Machine-learning estimates for materials that may not exist

When BaTiGe2O7 (Cmcm) is calculated with ML-GW (G₀W₀@r2SCAN), the predicted minimum direct energy gap is 5.8 eV.